Estimates for ideal, clean interfaces

[ML-predicted r2SCAN+rVV10] Sm2O2Se (01-11) (P-3m1) grown on YScO3 (001) (Pnma): work of separation per unit area = 1.33 J m-2